Predictions of a model fitted to DFT (not calculations).

an ML model of a learned potential predicts that Ge0.12Si0.29Se0.49S0.1 glass has a dens. of 3.22 g/cm³. an ML model of a learned potential gives SiTaScOxNy glass (Si:Ta:Sc = 81:10:9, O:N = 86:14) a dens. of 2.99 g/cm³.